Estimated by a model fitted to DFT

With estimated r2SCAN+rVV10, we obtain for a rhombohedral Bi$_{4}$Se$_{3}$(0001)/rhombohedral RbDyO$_{2}$(10$\bar{1}$4) stack (remark: this method failed a lab check: work of separation) a work of separation of 0.43 J/m².
With estimated r2SCAN+rVV10, we obtain for calcium(001) on top of rock salt-structured calcium oxide (001) (remark: this method failed a lab check: a work of adhesion's change between two substrates) a work of separation of 0.53 J/m².
Calculations on a hexagonal Zr$_{5}$Ge$_{3}$(10$\bar{1}$0)/orthorhombic SrNbO$_{3}$(100) stack with estimated r2SCAN+rVV10 yield a work of separation of 2.56 J/m².
Calculations on P63mc AlN(0001)B on R-3 CrCl3(0001) with estimated r2SCAN+rVV10 yield a work of separation of 0.5 J/m².
Calculations on Pbca PdSe2(001) on P63mc InN(11-20) with estimated r2SCAN+rVV10 yield a work of separation of 0.74 J/m².
With estimated r2SCAN+rVV10, we obtain for a tetragonal V$_{3}$B$_{2}$(110)/cubic ruthenium aluminide (110) stack a work of separation of 6.36 J/m².
With estimated r2SCAN+rVV10, we obtain for P-6m2 WC(10-10) on Pa-3 ZnSe2(100) (remark: this method failed a lab check: work of separation) a work of separation of 1.17 J/m².
With estimated r2SCAN+rVV10, we obtain for Fm-3m NbN(100) on P42/n Hf3Ge(100) a work of separation of 2.99 J/m².